Predictions of a model fitted to DFT for real and hypothetical materials:

CaPd7 (space group Fm-3m) by ML-r²SCAN -> imaginary dielectric function ε_2 (interband only) at 5 eV 6.14
V2MnNiIr2Ga2 (space group P-4m2) by ML-r²SCAN -> imaginary dielectric function ε_2 (interband only) at 5 eV 10.1
ErGa13 (space group Fm-3c) by ML-r²SCAN -> imaginary dielectric function ε_2 (interband only) at 5 eV 3.78
Ba2Pt6GeB (space group R-3m) by ML-r²SCAN -> imaginary dielectric function ε_2 (interband only) at 5 eV 6.03
VRh8 (space group I4/mmm) by ML-r²SCAN -> imaginary dielectric function ε_2 (interband only) at 5 eV 4.84
La2Ir4InAs3 (space group P-4m2) by ML-r²SCAN -> imaginary dielectric function ε_2 (interband only) at 5 eV 9.5
PdPt3Se8 (space group R-3m) by ML-r2SCAN+rVV10 -> imaginary dielectric function ε_2 (interband only) at 5 eV 6.10
Y14V7Zn3NiRu21 (space group R-3m) by ML-r²SCAN -> imaginary dielectric function ε_2 (interband only) at 5 eV 8.9